Surrogate-model predictions

Within ML-HSE06, the C–C complex (C_i–C_i) in α-GaN (remark: shallow levels aren't counted) is found to have an ε(0/+) − Ev of 1.75 eV.
Within ML-predicted HSE06, the B–Ba complex (B_Zr–Ba_Si) in zircon (ZrSiO4) (remark: shallow levels aren't counted) is found to have an ε(−/0) − Ev of 1.54 eV.
Sn on Hf's site next to interstitial Mn in monoclinic HfO2 in P21/c was studied in surrogate HSE06 (remark: shallow levels aren't counted), where its ε(3−/2−) − Ev equals 4.92 eV.
Within ML-HSE06, the Cd–N complex (Cd_Mg–N_O) in periclase (MgO) (remark: shallow levels aren't counted) is found to have an ε(−/0) − Ev of 2.44 eV.
Within estimated HSE06, the As–Ti complex (As_In–Ti_In) in zinc-blende InP (remark: shallow levels aren't counted) is found to have an ε(0/+) − Ev of 1.06 eV.
The Nb–Zr complex (Nb_La–Zr_La) in rhombohedral LaAlO3 was studied in estimated HSE06 (remark: shallow levels aren't counted), where its ε(−/0) − Ev equals 4.92 eV.
Within ML-predicted HSE06, the As–Li complex (As_O–Li_i) in corundum (Al2O3) (remark: shallow levels aren't counted) is found to have an ε(5+/6+) − Ev of 0.13 eV.
Within ML-estimated HSE06, the As–Sc complex (As_O–Sc_O) in C-type Sc2O3 (remark: shallow levels aren't counted) is found to have an ε(2+/4+) − Ev of 2.59 eV.
Within ML-predicted HSE06, the Ag–P complex (Ag_Si–P_Si) in diamond cubic Si in Fd-3m (remark: shallow levels aren't counted) is found to have an ε(−/0) − Ev of 0.85 eV.
The Lu–C complex (Lu_Zn–C_i) in wurtzite ZnO was studied in ML-predicted HSE06 (remark: shallow levels aren't counted), where its ε(+/2+) − Ev equals 1.14 eV.
Within surrogate HSE06, the F–O complex (F_i–O_i) in zinc-blende CdTe in F-43m (remark: shallow levels aren't counted) is found to have an ε(0/+) − Ev of 0.16 eV.
The Al–Fe complex (Al_In–Fe_Ga) in CuAu-I ordered InGaAs2 in P-4m2 (atomically ordered alloy) was studied in ML-estimated HSE06 (remark: shallow levels aren't counted), where its ε(−/0) − Ev equals 0.37 eV.
The As–F complex (As_C–F_i) in 4H-SiC in P63mc was studied in estimated HSE06 (remark: shallow levels aren't counted), where its ε(0/2+) − Ev equals 0.44 eV.
Hf on Si's site next to S on O's site in α-quartz SiO2 in P3221 was studied in ML-predicted HSE06 (remark: shallow levels aren't counted), where its ε(2+/3+) − Ev equals 0.47 eV.
Se on C's site next to a vacancy of C in C in Fd-3m was studied in estimated HSE06 (remark: shallow levels aren't counted), where its ε(−/0) − Ev equals 3.37 eV.
Hf on Y's site next to S on O's site in cubic Y2O3 in Ia-3 was studied in ML-predicted HSE06 (remark: shallow levels aren't counted), where its ε(+/3+) − Ev equals 1.43 eV.
Within ML-predicted HSE06, the Ga–Ga complex (Ga_Ge–Ga_Ge) in rutile GeO2 in P42/mnm (remark: shallow levels aren't counted) is found to have an ε(2−/−) − Ev of 0.9 eV.
The Mo–W complex (Mo_In–W_In) in cubic In2O3 was studied in surrogate HSE06 (remark: shallow levels aren't counted), where its ε(4+/5+) − Ev equals 1.34 eV.
Within estimated HSE06, the Nb–Sc complex (Nb_Zn–Sc_Zn) in InGaZnO4 in P2/m (atomically ordered alloy) (remark: shallow levels aren't counted) is found to have an ε(3+/4+) − Ev of 1.91 eV.
The In–S complex (In_Zr–S_O) in monoclinic ZrO2 in P21/c was studied in ML-estimated HSE06 (remark: shallow levels aren't counted), where its ε(−/+) − Ev equals 2.13 eV.
A Cu-for-B substitution paired with a H interstitial in cubic boron arsenide was studied in ML-HSE06 (remark: shallow levels aren't counted), where its ε(−/0) − Ev equals 0.64 eV.
The F–In complex (F_O–In_Hf) in HfZrO4 in Pc (atomically ordered alloy) was studied in surrogate HSE06 (remark: shallow levels aren't counted), where its ε(2−/0) − Ev equals 5.16 eV.
Within estimated HSE06, the Re–Cl complex (Re_Ga–Cl_i) in GaSb-I (remark: shallow levels aren't counted) is found to have an ε(−/0) − Ev of 0.5 eV.
Within surrogate HSE06, F on O's site next to Sn on Cu's site in Cu2O in Pn-3m (remark: shallow levels aren't counted) is found to have an ε(0/+) − Ev of 0.17 eV.